{"formula": "amorphous Al55Bi45 oxide", "xc": "ML-r²SCAN with HSE06's shift", "remark": "a learned potential made the glass; this method failed a lab check", "estimated optical band gap (Tauc) [eV]": 3.68}
{"formula": "Sn0.47P0.47Si0.06O2.235 glass", "xc": "ML-r²SCAN with HSE06's shift", "remark": "a learned potential made the glass; this method failed a lab check", "estimated optical band gap (Tauc) [eV]": 3.89}
{"formula": "Hf0.42Zr0.23Y0.21Si0.14O1.895 glass", "xc": "ML-r²SCAN with HSE06's shift", "remark": "a learned potential made the glass; this method failed a lab check", "estimated optical band gap (Tauc) [eV]": 5.45}
{"formula": "Hf0.55Zr0.23Nb0.22O2.11 glass", "xc": "ML-r²SCAN with HSE06's shift", "remark": "a learned potential made the glass; this method failed a lab check", "estimated optical band gap (Tauc) [eV]": 4.41}
{"formula": "amorphous Sb41Se34Te25", "xc": "ML-r²SCAN with HSE06's shift", "remark": "a learned potential made the glass; this method failed a lab check", "estimated optical band gap (Tauc) [eV]": 0.98}
{"formula": "amorphous Ge63Ba37 oxide", "xc": "ML-r²SCAN with HSE06's shift", "remark": "a learned potential made the glass; this method failed a lab check", "estimated optical band gap (Tauc) [eV]": 4.51}
{"formula": "Zr0.63Hf0.21Si0.16O2 glass", "xc": "ML-r²SCAN with HSE06's shift", "remark": "a learned potential made the glass; this method failed a lab check", "estimated optical band gap (Tauc) [eV]": 5.26}
{"formula": "Cu32Ge48Te20 glass", "xc": "ML-r²SCAN with HSE06's shift", "remark": "a learned potential made the glass; this method failed a lab check", "estimated optical band gap (Tauc) [eV]": 0.74}
{"formula": "Si0.61Sr0.29K0.1O1.56 glass", "xc": "ML-r²SCAN with HSE06's shift", "remark": "a learned potential made the glass; this method failed a lab check", "estimated optical band gap (Tauc) [eV]": 6.06}
{"formula": "amorphous As59Sn7La34", "xc": "ML-r²SCAN with HSE06's shift", "remark": "a learned potential made the glass; this method failed a lab check", "estimated optical band gap (Tauc) [eV]": 1.63}
{"formula": "amorphous W25In23Sb12Se40", "xc": "ML-r²SCAN with HSE06's shift", "remark": "a learned potential made the glass; this method failed a lab check", "estimated optical band gap (Tauc) [eV]": 1.24}
{"formula": "amorphous Si77Al17Ca6 oxynitride with 43% N", "xc": "ML-r²SCAN with HSE06's shift", "remark": "a learned potential made the glass; this method failed a lab check", "estimated optical band gap (Tauc) [eV]": 5.31}